Surrogate-model predictions

crystal; theory; remark; work of separation [J/m²]
film of Rh(001) on MgF2(101) (rutile type); estimated r2SCAN+rVV10; this method failed a lab check: a work of adhesion's change between two substrates; 0.75
P6322 BaAl2O4(0001) on P63mc BeO(10-10); estimated r2SCAN+rVV10; -; 2.15
cubic SrTl(100) grown on TiSi2(111) [Fddd]; estimated r2SCAN+rVV10; -; 1.68
cubic VN(100) grown on tetragonal HfH2(101); estimated r2SCAN+rVV10; -; 2.54
trigonal B2O3(01-11) grown on zircon-type NbBO4(110); estimated r2SCAN+rVV10; -; 0.39
δ-Ni2Si(100) grown on TaN(10-11) [P-6m2]; estimated r2SCAN+rVV10; -; 4.46
cubic FeCo(110) grown on orthorhombic FeAl6(001); estimated r2SCAN+rVV10; -; 4.1
fcc Rh(111) grown on cubic LaS(100); estimated r2SCAN+rVV10; -; 2.69
cubic LaMg2(111) grown on tetragonal Ni3P(110); estimated r2SCAN+rVV10; -; 2.65
P63mc CdSe(10-10) on Fm-3m Cs2TeCl6(111); estimated r2SCAN+rVV10; -; 0.21
Fm-3m InTe(110) on I4/mmm ZrH2(101); estimated r2SCAN+rVV10; -; 1.19
Fm-3m Au(111) on Pm-3m RuAl(100); estimated r2SCAN+rVV10; -; 3.3
fcc Rh(111) grown on trirutile MgSb2O6(100); estimated r2SCAN+rVV10; this method failed a lab check: work of separation; 1.82
L21 Co2FeAl(110) grown on hexagonal NbN(10-10); estimated r2SCAN+rVV10; -; 2.78
cubic HfO2(110) grown on tetragonal CdSnAs2(110); estimated r2SCAN+rVV10; -; 0.9
Fm-3m Co(100) on R-3m KLaS2(10-14); estimated r2SCAN+rVV10; this method failed a lab check: work of separation; 1.21
Cmcm YGe(111) on R-3m Sb(0001); estimated r2SCAN+rVV10; -; 0.78
cubic MgAu(111) grown on cubic YPd3(110); estimated r2SCAN+rVV10; -; 3.09
monoclinic Ir4Si5(001) grown on orthorhombic CuTe(001); estimated r2SCAN+rVV10; -; 0.85
cubic Mo3Ga(111) grown on α-Ti2Se(110); estimated r2SCAN+rVV10; -; 4.15
fcc Pt(111) grown on C15 MgCu2(110); estimated r2SCAN+rVV10; -; 3.88
Fd-3m LiGa(111) on F-43m AlP(110); estimated r2SCAN+rVV10; this method failed a lab check: work of separation; 0.88
trigonal Zr5Te6(11-20) grown on trigonal SrZn2P2(0001); estimated r2SCAN+rVV10; this method failed a lab check: work of separation; 1.27
P4/mmm MnIr(110) on P63/mmc MoTe2(0001); estimated r2SCAN+rVV10; this method failed a lab check: work of separation; 1.3